According to ML-r2SCAN+rVV10, K2Ag2HfSe4 in C222 has a mean electron effective mass of 0.35 m_e.
At the ML-r2SCAN+rVV10 level, AgCaPaS4 in Imma shows a mean electron effective mass of 6.3 m_e.
According to ML-r2SCAN+rVV10, CrO3 in P21/c has a mean electron effective mass of 4.6 m_e.
According to ML-r2SCAN+rVV10, K2Cs2CdP2 in R-3m has a mean electron effective mass of 0.32 m_e.
At the ML-r2SCAN level, Fr3Re2TcF18 in P-1 shows a mean electron effective mass of 45 m_e.
According to ML-r2SCAN+rVV10, Cs2PtI4 in I4/mmm has a mean electron effective mass of 0.63 m_e.
According to ML-r2SCAN+rVV10, Tm(OH)2F in Pnma has a mean electron effective mass of 0.71 m_e.
According to ML-r2SCAN+rVV10, C18H14N2O4S in P21 has a mean electron effective mass of 9.1 m_e.
At the ML-r2SCAN level, CdAl2SiAs4 in P-42m shows a mean electron effective mass of 0.29 m_e.
At the ML-r2SCAN+rVV10 level, Mg2CdZnTe4 in Cm shows a mean electron effective mass of 0.170 m_e.
At the ML-r2SCAN+rVV10 level, K2Tl2Se2S6 in C2/m shows a mean electron effective mass of 0.49 m_e.
According to ML-r2SCAN, KRbBa2Al2F12 in P21 has a mean electron effective mass of 0.54 m_e.
At the ML-r2SCAN level, LaMg2VN4 in Pmn21 shows a mean electron effective mass of 2.09 m_e.
At the ML-r2SCAN+rVV10 level, SrSbTe2F in P4/nmm shows a mean electron effective mass of 0.137 m_e.
At the ML-r2SCAN+U level, W3O6(BO3)2 in P1 shows a mean electron effective mass of 0.98 m_e.
According to ML-r2SCAN, RaHgF4 in C2/c has a mean electron effective mass of 0.62 m_e.
According to ML-r2SCAN+rVV10, Hg2AsBr in C2221 has a mean electron effective mass of 0.209 m_e.
At the ML-r2SCAN level, Ba2Tb2Cu2Zr2O11 in P4/mmm shows a mean electron effective mass of 1.02 m_e.
According to ML-r2SCAN+rVV10, K3Rb2NaCl2O2 in P3 has a mean electron effective mass of 0.46 m_e.
At the ML-r2SCAN+rVV10 level, Cs3Cr9In8Te3S24 in P-1 shows a mean electron effective mass of 2.63 m_e.
According to ML-r2SCAN, BaEr2CuO5 in Pnma has a mean electron effective mass of 15.1 m_e.
According to ML-r2SCAN, Ra2SrFe2O6 in I4/mmm has a mean electron effective mass of 1.25 m_e.
At the ML-r2SCAN+rVV10 level, MnGe3S8F48 in C2/m shows a mean electron effective mass of 18.1 m_e.
According to ML-r2SCAN+U, Na2CoSiO4 in Pc has a mean electron effective mass of 0.54 m_e.